* La2HfGa2Se9 (#23): ML-r2SCAN+rVV10 (remark: without LO-TO splitting) highest phonon wavenumber at q = 0 (without LO–TO splitting) 287 cm-1
* Pr4Cu3Bi8 (#111): ML-r²SCAN (remark: 4f levels left out) predicted energy band gap 0.00 eV
* Ti2VAlB8 (#25): ML-r²SCAN formation energy -0.75 eV/atom
* Ba3AuTa2NbO12 (C2/m): ML-HSE predicted energy band gap 2.46 eV
* amorphous Ti0.9Sm0.1O1.19N0.51 on GaN: ML-r2SCAN with hybrid band edges (remark: a learned potential made the glass; this method failed a lab check; 4f levels left out) barrier height for electrons going from GaN to Ti0.9Sm0.1O1.19N0.51 0.14 eV
* NaTaTeO6 (#163), at 300 kelvin: ML-r²SCAN isotopically pure lattice thermal conductivity 4.4 W m⁻¹ K⁻¹
* (201)-oriented ScIn2Sn surface (#123): ML-r²SCAN electron work function 3.98 eV
* amorphous Fe0.52Zr0.33Ge0.15 alloy: ML-r²SCAN (remark: a learned potential made the glass; the modulus is about 15% above a fully relaxed glass's) elastic modulus 108 GPa
* chalcopyrite-type BeSiP2, P_Si defect: ML-r2SCAN with HSE06 band edges (remark: further charges may be stable) trap level E_t − E_v (+/0) 1.70 eV
* (100)-oriented GeIr2Te3 surface (#4): ML-r2SCAN+rVV10 electron work function 4.82 eV
* R-3m CdCN2(11-20) on R-3m LiCoO2(0001): ML-r2SCAN+rVV10 (remark: this method failed a lab check) work of separation (WoS) 1.06 J m⁻²
* I4/mcm W5Si3(110) on P-3m1 SrMg2Sb2(10-11): ML-r2SCAN+rVV10 with HSE06 band edges (remark: this method failed a lab check) n-type SBH 0.52 eV